tetragonal Cu<sub>2</sub>HgGeS<sub>4</sub> (001) (space group I-42m) by ML-r²SCAN+rVV10 => ionization energy 5.11 eV
monoclinic BeB<sub>2</sub>O<sub>4</sub> (001) (space group Pc) by ML-r²SCAN => ionization energy 7.89 eV
PbSi31 (space group I-43m), (110) surface by ML-r²SCAN => ionization energy 4.96 eV
Zn2InAlS5 (space group P3m1), (10-12) surface by ML-r²SCAN => ionization energy 6.07 eV
tetragonal CrMoO<sub>4</sub>F (100) (space group P4/nmm) by ML-r²SCAN => ionization energy 6.93 eV
monoclinic NdCrOSeS (51-2) (space group C2/m) by ML-r²SCAN (remark: 4f levels left out) => ionization energy 5.02 eV
rhombohedral NaLa<sub>3</sub>RuO<sub>6</sub> (01-12) (space group R-3c) by ML-r²SCAN+U+rVV10 => ionization energy 2.62 eV
monoclinic CuZnO<sub>2</sub> (100) (space group C2/m) by ML-r²SCAN+U => ionization energy 5.41 eV
triclinic Sn<sub>15</sub>SiH<sub>64</sub> (010) (space group P1) by ML-r²SCAN => ionization energy 7.35 eV
monoclinic Sc<sub>2</sub>GaAlO<sub>6</sub> (11-2) (space group P2<sub>1</sub>/c) by ML-r²SCAN => ionization energy 6.90 eV
KNa3HCl2F7 (space group I4/mmm), (001) surface by ML-r²SCAN => ionization energy 6.68 eV
monoclinic CaBr<sub>2</sub>·6H<sub>2</sub>O (110) (space group C2/m) by ML-r²SCAN+rVV10 => ionization energy 6.72 eV
monoclinic La<sub>5</sub>Lu<sub>3</sub>Ti<sub>3</sub>O<sub>18</sub> (111) (space group C2/m) by ML-r²SCAN => ionization energy 5.79 eV
monoclinic HfVN<sub>3</sub> (22-1) (space group C2/c) by ML-r²SCAN => ionization energy 5.65 eV
orthorhombic Y<sub>2</sub>BiAlS<sub>6</sub> (111) (space group Ibca) by ML-r²SCAN => ionization energy 5.94 eV
HgBe5P4 (space group P2/m), (201) surface by ML-r²SCAN => ionization energy 4.84 eV
CaHo2S4 (space group Pnma), (001) surface by ML-r²SCAN (remark: 4f levels left out) => ionization energy 6.28 eV
monoclinic Fe<sub>2</sub>O<sub>3</sub> (iron(III) oxide) (space group P2<sub>1</sub>/m), (011) face by ML-r²SCAN+rVV10 => ionization energy 6.44 eV
Si3(BO3)4 (space group I-43d), (100) surface by ML-r²SCAN => ionization energy 7.74 eV
SrGe(BO3)2 (space group R-3), (10-14) surface by ML-r²SCAN => ionization energy 6.64 eV
ZnB4O7(10-11) surface (space group P6122) by ML-r²SCAN => ionization energy 7.33 eV
AuPO3 (space group P21/c), (110) surface by ML-r²SCAN => ionization energy 6.81 eV
orthorhombic FrK<sub>2</sub>Br<sub>3</sub>O<sub>6</sub> (113) (space group Cmcm) by ML-r²SCAN => ionization energy 5.00 eV
tetragonal RbTlTe (110) (space group P4/nmm) by ML-r²SCAN+rVV10 => ionization energy 3.91 eV